Estimates for ideal, clean interfaces

According to ML-r2SCAN+rVV10, Fm-3m YB12(110) on P21/c Sr2B2O5(001) (remark: this method failed a lab check: work of separation) has a work of separation of 1.38 J/m².

At the ML-r2SCAN+rVV10 level, NaCl-type TbAs(100) grown on rhombohedral NiS(10-11) shows a work of separation of 1.23 J/m².

At the ML-r2SCAN+rVV10 level, cubic LaCd(100) grown on hexagonal WN(10-12) shows a work of separation of 3.16 J/m².

At the ML-r2SCAN+rVV10 level, tetragonal Mn₂Au(001) grown on NaCl-type ThP(100) shows a work of separation of 2.15 J/m².

At the ML-r2SCAN+rVV10 level, hexagonal Mg(10-11) grown on ζ-Fe2N-type W₂C(010) shows a work of separation of 3.2 J/m².

At the ML-r2SCAN+rVV10 level, rhombohedral Ni₃S₂(10-11) grown on full-Heusler Co₂MnAl(110) shows a work of separation of 2.36 J/m².

At the ML-r2SCAN+rVV10 level, cubic La(100) grown on cubic Ir(111) shows a work of separation of 4.32 J/m².

According to ML-r2SCAN+rVV10, cubic MgAl₂O₄(110) grown on rhombohedral NaYS₂(10-14) has a work of separation of 1.19 J/m².

At the ML-r2SCAN+rVV10 level, body-centered cubic Nb(110) grown on body-centered cubic Na(110) shows a work of separation of 1.19 J/m².

At the ML-r2SCAN+rVV10 level, cubic SrO(100) grown on cubic Cu₃VS₄(110) shows a work of separation of 0.92 J/m².

According to ML-r2SCAN+rVV10, orthorhombic Sc₂Se₃(001) grown on cubic Si(110) has a work of separation of 1.39 J/m².

At the ML-r2SCAN+rVV10 level, orthorhombic VB(010) grown on orthorhombic Pd₃B(001) shows a work of separation of 4.24 J/m².

According to ML-r2SCAN+rVV10, tetragonal Nb₅Si₃(110) grown on face-centered cubic Al(110) has a work of separation of 3.4 J/m².

At the ML-r2SCAN+rVV10 level, hexagonal Ru(0001) grown on SiO₂(110) (I-42d) (remark: this method failed a lab check: work of separation) shows a work of separation of 1.72 J/m².

At the ML-r2SCAN+rVV10 level, R-3 BiI3(01-12) on P-3m1 La2O2S(01-11) shows a work of separation of 0.49 J/m².

At the ML-r2SCAN+rVV10 level, spinel ZnCr₂O₄(100) grown on cubic BaSnO₃(100) shows a work of separation of 2 J/m².

According to ML-r2SCAN+rVV10, Ta(110) on C(001) (diamond type) (remark: this method failed its lab check) has a work of separation of 4.45 J/m².

According to ML-r2SCAN+rVV10, Fd-3m HfW2(110) on P63/m Nb3Te4(10-10) has a work of separation of 3.13 J/m².

At the ML-r2SCAN+rVV10 level, trigonal Mg₃Sb₂(01-11) grown on InSe(0001) (P-6m2) shows a work of separation of 0.1 J/m².

According to ML-r2SCAN+rVV10, full-Heusler Co₂FeAl(110) grown on L12 Ni₃Si(110) has a work of separation of 4.34 J/m².

At the ML-r2SCAN+rVV10 level, cubic CoAl(100) grown on B2 TmTl(111) shows a work of separation of 3.58 J/m².

According to ML-r2SCAN+rVV10, Pm-3m LuPd(111) on Pm-3m NbO(100) has a work of separation of 3 J/m².

According to ML-r2SCAN+rVV10, Fm-3m CaTe(100) on Fm-3m MgSe(100) has a work of separation of 0.32 J/m².

At the ML-r2SCAN+rVV10 level, face-centered cubic Pt(110) grown on hexagonal ZrB₂(10-11) shows a work of separation of 4.71 J/m².